Crystal; Theory; Remark; Result
β-Al0.75In0.5Ga0.75O3/β-Al0.75Ga1.25O3 on β-Al0.25In0.25Ga1.5O3(010); an ML model of a dielectric-dependent hybrid with spin–orbit coupling; this method failed a lab check; valence band discontinuity ΔEv (positive if higher in β-Al0.75In0.5Ga0.75O3) 0.00 eV
junction between KTaO3 and LaSc0.5Al0.5O3 on SrZrO3(001); an ML model of a dielectric-dependent hybrid with spin–orbit coupling; this method failed a lab check; valence band discontinuity ΔEv (positive if higher in KTaO3) 0.14 eV
junction between Pb0.5Ca0.5HfO3 and Pb0.5Sr0.5ZrO3 on BaZrO3(001); an ML model of a dielectric-dependent hybrid with spin–orbit coupling; this method failed a lab check; valence band discontinuity ΔEv (positive if higher in Ca0.5Pb0.5HfO3) 0.09 eV
junction between SrGeO3 and SrTiO3 on PrScO3(001); an ML model of a dielectric-dependent hybrid with spin–orbit coupling; this method failed a lab check; valence band discontinuity ΔEv (positive if higher in SrGeO3) -0.07 eV
junction between β-AlGa0.75In0.25O3 and β-In0.5Al0.5GaO3 on β-Al0.75Ga1.25O3(−201); an ML model of a dielectric-dependent hybrid with spin–orbit coupling; this method failed a lab check; valence band discontinuity ΔEv (positive if higher in β-AlIn0.25Ga0.75O3) -0.48 eV
PbHfO3/Sr0.5Pb0.5Sn0.75Ti0.25O3 on NdScO3(001); an ML model of a dielectric-dependent hybrid with spin–orbit coupling; this method failed a lab check; valence band discontinuity ΔEv (positive if higher in PbHfO3) 0.24 eV
junction between LaLuO3 and SrGe0.25Ti0.75O3 on YGa0.25Lu0.75O3(001); an ML model of a dielectric-dependent hybrid with spin–orbit coupling; this method failed a lab check; valence band discontinuity ΔEv (positive if higher in LaLuO3) 0.15 eV
junction between LaYO3 and AgNbO3 on BaZrO3(001); an ML model of a dielectric-dependent hybrid with spin–orbit coupling; this method failed a lab check; valence band discontinuity ΔEv (positive if higher in LaYO3) -0.86 eV
junction between β-Al1.25In0.5Ga0.25O3 and β-Al1.25In0.25Ga0.5O3 on β-Al1.25In0.5Ga0.25O3(001); an ML model of a dielectric-dependent hybrid with spin–orbit coupling; this method failed a lab check; valence band discontinuity ΔEv (positive if higher in β-Al1.25In0.5Ga0.25O3) 0.08 eV
Sr0.5Pb0.5Zr0.25Ti0.75O3/NaTa0.25Sb0.75O3 on SrTiO3(001); an ML model of a dielectric-dependent hybrid with spin–orbit coupling; this method failed a lab check; valence band discontinuity ΔEv (positive if higher in Sr0.5Pb0.5Zr0.25Ti0.75O3) 1.81 eV
junction between Pb0.5Ca0.5GeO3 and PbTiO3 on NdGaO3(001); an ML model of a dielectric-dependent hybrid with spin–orbit coupling; this method failed a lab check; valence band discontinuity ΔEv (positive if higher in Ca0.5Pb0.5GeO3) -0.34 eV
junction between β-AlGa0.5In0.5O3 and β-Al1.5In0.25Ga0.25O3 on β-Al0.5Ga1.5O3(001); an ML model of a dielectric-dependent hybrid with spin–orbit coupling; this method failed a lab check; valence band discontinuity ΔEv (positive if higher in β-AlIn0.5Ga0.5O3) 0.38 eV
junction between SrTi0.5Sn0.5O3 and SrSnO3 on LaInO3(001); an ML model of a dielectric-dependent hybrid with spin–orbit coupling; this method failed a lab check; valence band discontinuity ΔEv (positive if higher in SrSn0.5Ti0.5O3) 0.37 eV
junction between β-AlGaO3 and β-Lu2O3 on β-Al0.5Ga1.5O3(001); an ML model of a dielectric-dependent hybrid with spin–orbit coupling; this method failed a lab check; valence band discontinuity ΔEv (positive if higher in β-AlGaO3) -0.78 eV
PbHfO3/Sr0.5Pb0.5HfO3 on BaHf0.5Sn0.5O3(001); an ML model of a dielectric-dependent hybrid with spin–orbit coupling; this method failed a lab check; valence band discontinuity ΔEv (positive if higher in PbHfO3) 0.02 eV
junction between SrTi0.25Sn0.75O3 and Ca0.5Ba0.5SnO3 on NdScO3(001); an ML model of a dielectric-dependent hybrid with spin–orbit coupling; this method failed a lab check; valence band discontinuity ΔEv (positive if higher in SrSn0.75Ti0.25O3) 0.31 eV
junction between Ca0.5Sr0.5TiO3 and NaNbO3 on SrTiO3(001); an ML model of a dielectric-dependent hybrid with spin–orbit coupling; this method failed a lab check; valence band discontinuity ΔEv (positive if higher in Sr0.5Ca0.5TiO3) 0.29 eV
β-Ga2O3/β-Al1.5In0.5O3 on β-In0.25Ga1.75O3(010); an ML model of a dielectric-dependent hybrid with spin–orbit coupling; this method failed a lab check; valence band discontinuity ΔEv (positive if higher in β-Ga2O3) 0.26 eV
BaHf0.75Ti0.25O3/NaTaO3 on CaTiO3(001); an ML model of a dielectric-dependent hybrid with spin–orbit coupling; this method failed a lab check; valence band discontinuity ΔEv (positive if higher in BaHf0.75Ti0.25O3) 0.35 eV
β-Al0.5In0.25Ga1.25O3/β-AlIn0.5Ga0.5O3 on β-Al1.25Ga0.75O3(−201); an ML model of a dielectric-dependent hybrid with spin–orbit coupling; this method failed a lab check; valence band discontinuity ΔEv (positive if higher in β-Al0.5In0.25Ga1.25O3) -0.09 eV
junction between β-Al1.5In0.25Ga0.25O3 and β-Sc0.5In0.25Y1.25O3 on β-Al0.5Ga1.5O3(010); an ML model of a dielectric-dependent hybrid with spin–orbit coupling; this method failed a lab check; valence band discontinuity ΔEv (positive if higher in β-Al1.5In0.25Ga0.25O3) -0.28 eV
Sr0.5Pb0.5Zr0.5Hf0.5O3/KTa0.5Nb0.5O3 on SrTiO3(001); an ML model of a dielectric-dependent hybrid with spin–orbit coupling; this method failed a lab check; valence band discontinuity ΔEv (positive if higher in Sr0.5Pb0.5Zr0.5Hf0.5O3) 1.13 eV
junction between KSb0.5Ta0.5O3 and PbHfO3 on YLuO3(001); an ML model of a dielectric-dependent hybrid with spin–orbit coupling; this method failed a lab check; valence band discontinuity ΔEv (positive if higher in KTa0.5Sb0.5O3) -1.18 eV
junction between SrSnO3 and Pb0.5Ca0.5SnO3 on SrZr0.75Hf0.25O3(001); an ML model of a dielectric-dependent hybrid with spin–orbit coupling; this method failed a lab check; valence band discontinuity ΔEv (positive if higher in SrSnO3) -1.18 eV
junction between Pb0.5Ba0.5HfO3 and KNb0.5Ta0.5O3 on K0.5Ag0.5Ta0.25Sb0.75O3(001); an ML model of a dielectric-dependent hybrid with spin–orbit coupling; this method failed a lab check; valence band discontinuity ΔEv (positive if higher in Ba0.5Pb0.5HfO3) 0.79 eV
junction between KNbO3 and NaSb0.5Ta0.5O3 on PbZr0.25Sn0.75O3(001); an ML model of a dielectric-dependent hybrid with spin–orbit coupling; this method failed a lab check; valence band discontinuity ΔEv (positive if higher in KNbO3) 0.59 eV
KTa0.5Nb0.5O3/PbTiO3 on KNbO3(001); an ML model of a dielectric-dependent hybrid with spin–orbit coupling; this method failed a lab check; valence band discontinuity ΔEv (positive if higher in KTa0.5Nb0.5O3) -1.09 eV
junction between SrHfO3 and K0.5Ag0.5Ta0.25Nb0.75O3 on Sr0.5Pb0.5HfO3(001); an ML model of a dielectric-dependent hybrid with spin–orbit coupling; this method failed a lab check; valence band discontinuity ΔEv (positive if higher in SrHfO3) -0.87 eV
junction between La0.5Y0.5Al0.25Sc0.75O3 and LaAlO3 on SrHf0.25Ti0.75O3(001); an ML model of a dielectric-dependent hybrid with spin–orbit coupling; this method failed a lab check; valence band discontinuity ΔEv (positive if higher in La0.5Y0.5Al0.25Sc0.75O3) -0.11 eV
β-In0.25Ga1.75O3/β-Al0.75In0.5Ga0.75O3 on β-Al0.5Ga1.5O3(−201); an ML model of a dielectric-dependent hybrid with spin–orbit coupling; this method failed a lab check; valence band discontinuity ΔEv (positive if higher in β-In0.25Ga1.75O3) -0.16 eV
junction between PbSnO3 and Pb0.5Sr0.5SnO3 on BaSn0.25Ti0.75O3(001); an ML model of a dielectric-dependent hybrid with spin–orbit coupling; this method failed a lab check; valence band discontinuity ΔEv (positive if higher in PbSnO3) 0.05 eV
junction between CaSnO3 and PbSnO3 on SrSnO3(001); an ML model of a dielectric-dependent hybrid with spin–orbit coupling; this method failed a lab check; valence band discontinuity ΔEv (positive if higher in CaSnO3) -1.27 eV